Estimates, from a fitted model

For each compound: ML-estimated volume per atom [Å³]; ML-estimated melting point [kelvin]; ML-estimated Debye temperature [kelvin]; ML-estimated bulk modulus [GPa]
Sm3In2Ni6, 17.70 1300 266 93
AlNaC6H3F5, 11.54 570 325 17.8
TlAs4Cl13, 28.5 320 150 10.2
Ag2P2PtS7, 21.8 840 177 23.0
FeCo2Br6, 25.7 740 148 17.4
H10Ge2IO2Cl3, 16.15 320 177 9.2
Rb2Na6Ga2Si7S21, 24.0 950 259 23.9
Sm2Pt2O7, 12.45 2000 414 209